Learned estimates of DFT results for materials that may not exist (not first-principles results).

NbMoGe4 (space group P2) by ML-r2SCAN → plasma frequency 2.62 eV
PrIn3Ge (space group R-3m) by ML-r2SCAN → plasma frequency 4.38 eV
Sc3AuN (space group R-3c) by ML-r2SCAN → plasma frequency 2.67 eV
Sr8PtP2 (space group C2/m) by ML-r2SCAN → plasma frequency 1.56 eV
Tl2MgPaSe4 (space group P2/m) by ML-r2SCAN+rVV10 → plasma frequency 1.13 eV
Co4Ni15Si (space group P4/mmm) by ML-r2SCAN → plasma frequency 4.84 eV
FeAg4Zn3 (space group P4/mmm) by ML-r2SCAN → plasma frequency 6.58 eV
ScPaNi9Mo3 (space group R-3m) by ML-r2SCAN, from the Fermi surface → mean plasma frequency 2.40 eV